Approximate values: calculated results with some random noise added.

Based on approximate HSE06 with spin–orbit coupling, the E<sub>c</sub>(second layer) - E<sub>c</sub>(first layer) for the GaAs/In<sub>0.5</sub>Al<sub>0.4375</sub>Ga<sub>0.0625</sub>P heterojunction on GaAs(001) is estimated at 0.0 eV.
The E<sub>bind</sub> (Sc<sub>Al</sub> (q = 0) + Ti<sub>Al</sub> (q = 0) -> (Sc<sub>Al</sub>–Ti<sub>Al</sub>) (q = 0), energy released on pairing) that approximate r2SCAN assigns to the scandium–titanium complex (Sc<sub>Al</sub>–Ti<sub>Al</sub>) in Al1 N1 is -0.1 eV.
Method: approximate HSE06; property: transition level ε(-1/-3) measured from the VBM; structure: the carbon–lanthanum complex (C<sub>O</sub>–La<sub>Zr</sub>) in monoclinic ZrO<sub>2</sub>; value: 3.77 eV.
Approximate HSE06 with spin–orbit coupling E<sub>v</sub>(first layer) - E<sub>v</sub>(second layer) for the InAs<sub>1−x</sub>P<sub>x</sub> (x = 0.375)/Al<sub>x</sub>Ga<sub>1−x</sub>Sb (x = 0.0625) heterojunction on GaSb(001): about -0.76 eV.
With the approximate HSE06 functional, the E<sub>bind</sub> (Be<sub>Al</sub> (q = -1) + Be<sub>Al</sub> (q = -1) + 2 h⁺ -> (Be<sub>Al</sub>–Be<sub>Al</sub>) (q = 0), energy released on pairing) for Be on Al's site next to Be on Al's site in zinc-blende AlAs (F-43m) works out to 0.55 eV.
Here the metastable transition level ε(-1/-2) measured from the VBM for the aluminum–nitrogen complex (Al<sub>Zr</sub>–N<sub>O</sub>) in m-ZrO<sub>2</sub> is given by approximate r2SCAN as about 1.3 eV.
Modelling the vacancy–hydrogen complex (V<sub>In</sub>–H<sub>i</sub>) in cubic In<sub>2</sub>O<sub>3</sub> (remark: the host may rearrange around v_In–H_i(+2); v_In(+2) can rearrange into a lower defect; the host may rearrange around v_In(+2)) with approximate HSE06, one finds that the E<sub>bind</sub> (Fermi level at the host's own trapped hole's level, energy released on pairing) is about 0.73 eV.
The approximate r2SCAN functional places the E<sub>bind</sub> (Be<sub>Ga</sub> (q = 0) + Cd<sub>Ga</sub> (q = +1) -> (Be<sub>Ga</sub>–Cd<sub>Ga</sub>) (q = +1), energy released on pairing) for the beryllium–cadmium complex (Be<sub>Ga</sub>–Cd<sub>Ga</sub>) in Ga1 N1 (remark: the host may rearrange around Be_Ga–Cd_Ga(+1)) at -0.42 eV.
The approximate r2SCAN value of the metastable transition level ε(-1/-2) measured from the VBM for the boron–fluorine complex (B<sub>Si</sub>–F<sub>O</sub>) in sinoite (Si<sub>2</sub>N<sub>2</sub>O) (remark: B_Si–F_O(-2) is lower with its parts further apart; the host may rearrange around B_Si–F_O(-2)) is about 4.89 eV.
For a system consisting of Pt migration by the interstitial mechanism in Al2O3 (C2/m, θ-phase, charge +2), the approximate r2SCAN upper bound on the migration barrier in the (2 0 -1) plane is about 2.88 eV.
Estimated upper bound on the migration barrier in the (1 0 0) plane for migration of the tantalum interstitial in β-Ga<sub>2</sub>O<sub>3</sub> (C2/m, triply positive) (remark: In r2SCAN a form with the displaced host atom further from the guest, or the host further rearranged, lies up to 0.5 eV below the lowest compact form) (approximate r2SCAN): 1.65 eV.
For a system consisting of As in place of Ge or Si at the interface of Si0.5Ge0.5 on Si(110) (1.19×10¹⁴ per cm²) (remark: the alloy is an ordered stand-in), the approximate r2SCAN dopant segregation energy (interface minus Si bulk) is -0.02 eV.
Note on migration of the tantalum interstitial in Si (net charge 0, unpaired electrons: 1) (remark: If the spin changes on the way, to 3 unpaired electrons, the barrier in r2SCAN could be as low as 2.43 eV; If the spin changes on the way, to 3 unpaired electrons, the barrier in HSE06 could be as low as 2.36 eV): E<sub>mig</sub> for 3D diffusion with approximate r2SCAN is about 2.58 eV.
With the approximate HSE06 functional, the E<sub>bind</sub> (neutral pair from neutral constituents, energy released on pairing) for the gallium–gallium complex (Ga<sub>Si</sub>–Ga<sub>Si</sub>) in alpha-quartz SiO<sub>2</sub> (P3<sub>2</sub>21) works out to 0.73 eV.
The E<sub>mig</sub> for 3D diffusion obtained with approximate HSE06 for migration of the nickel interstitial in fluorite-type CaF<sub>2</sub> (Fm-3m, doubly positive, unpaired electrons: 2) is 2.1 eV.
For the metastable transition level ε(0/-1) measured down from the CBM of the vacancy–hydrogen complex (V<sub>Zn</sub>–H<sub>i</sub>) in zinc-blende ZnS (F-43m), approximate HSE06 yields 3.2 eV.
